# Output of a DFT surrogate for possibly hypothetical materials

When monolayer GeS on WSi2(110) is calculated with ML-r²SCAN+rVV10 with HSE06 band edges (remark: this method failed a lab check), the barrier height Φ_Bn is 0.89 eV.
When monolayer PdS2 on ZrSiS is calculated with ML-r²SCAN+rVV10 with HSE06 band edges (remark: this method failed a lab check), the barrier height Φ_Bn is 0.83 eV.
When 1L arsenene contacted by Hf (0001) is calculated with ML-r²SCAN+rVV10 with HSE06 band edges (remark: this method failed a lab check), the barrier height Φ_Bn is 1.07 eV.
We ran ML-r²SCAN+rVV10 with HSE06 band edges on 1L MoSe2 contacted by W (110) (remark: this method failed a lab check) and found that its barrier height Φ_Bn is 0.80 eV.
When 1L MoTe2 contacted by NiSi2 (111) is calculated with ML-r²SCAN+rVV10 with HSE06 band edges (remark: this method failed a lab check), the barrier height Φ_Bn is 0.61 eV.
When monolayer α-In2Se3 (tetrahedral In down) on In(001) is calculated with ML-r²SCAN+rVV10 with HSE06 band edges (remark: this method failed a lab check), the barrier height Φ_Bn is 0.15 eV.
We ran ML-r²SCAN+rVV10 with HSE06 band edges on monolayer SnSe on Cu(100) (remark: this method failed a lab check) and found that its barrier height Φ_Bn is 0.57 eV.
We ran ML-r²SCAN+rVV10 with HSE06 band edges on 1L HfSe2 contacted by In (001) (remark: this method failed a lab check) and found that its barrier height Φ_Bn is 0.21 eV.
We ran ML-r²SCAN+rVV10 with HSE06 band edges on 1L WSSe (S side down) contacted by Zn (0001) (remark: this method failed a lab check) and found that its barrier height Φ_Bn is 0.37 eV.
When 1L WS2 contacted by Ag (111) is calculated with ML-r²SCAN+rVV10 with HSE06 band edges (remark: this method failed a lab check), the barrier height Φ_Bn is 0.42 eV.
We ran ML-r²SCAN+rVV10 with HSE06 band edges on 1L Sb2Te3 contacted by Pd (110) (remark: this method failed a lab check) and found that its barrier height Φ_Bn is 0.07 eV.
We ran ML-r²SCAN+rVV10 with HSE06 band edges on 1L antimonene contacted by Pb (110) (remark: this method failed a lab check) and found that its barrier height Φ_Bn is 0.64 eV.
When monolayer BiOCl on TiN(100) is calculated with ML-r²SCAN+rVV10 with HSE06 band edges (remark: this method failed a lab check), the barrier height Φ_Bn is -0.63 eV.
When monolayer phosphorene on Bi(01-12) is calculated with ML-r²SCAN+rVV10 with HSE06 band edges (remark: this method failed a lab check), the barrier height Φ_Bn is 0.48 eV.
When 1L HfSe2 contacted by Pt (100) is calculated with ML-r²SCAN+rVV10 with HSE06 band edges (remark: this method failed a lab check), the barrier height Φ_Bn is 0.49 eV.
We ran ML-r²SCAN+rVV10 with HSE06 band edges on 1L ZrS2 contacted by Re (10-10) (remark: this method failed a lab check) and found that its barrier height Φ_Bn is 0.69 eV.
We ran ML-r²SCAN+rVV10 with HSE06 band edges on 1L PbI2 contacted by Cd (0001) (remark: this method failed a lab check) and found that its barrier height Φ_Bn is -0.31 eV.
We ran ML-r²SCAN+rVV10 with HSE06 band edges on 1L HfS2 contacted by Rh (110) (remark: this method failed a lab check) and found that its barrier height Φ_Bn is 0.57 eV.
We ran ML-r²SCAN+rVV10 with HSE06 band edges on 1L WSe2 contacted by NbSe2 (remark: this method failed a lab check) and found that its barrier height Φ_Bn is 1.85 eV.
When 1L MoS2 contacted by Bi (01-12) is calculated with ML-r²SCAN+rVV10 with HSE06 band edges (remark: this method failed a lab check), the barrier height Φ_Bn is 0.35 eV.
When 1L WSi2N4 contacted by Sn (101) is calculated with ML-r²SCAN+rVV10 with HSE06 band edges (remark: this method failed a lab check), the barrier height Φ_Bn is 1.09 eV.
We ran ML-r²SCAN+rVV10 with HSE06 band edges on 1L ZrS2 contacted by Zr (0001) (remark: this method failed a lab check) and found that its barrier height Φ_Bn is 0.56 eV.
When monolayer HfSe2 on TiN(110) is calculated with ML-r²SCAN+rVV10 with HSE06 band edges (remark: this method failed a lab check), the barrier height Φ_Bn is 0.14 eV.
We ran ML-r²SCAN+rVV10 with HSE06 band edges on monolayer HfS2 on Mg(10-10) (remark: this method failed a lab check) and found that its barrier height Φ_Bn is 0.25 eV.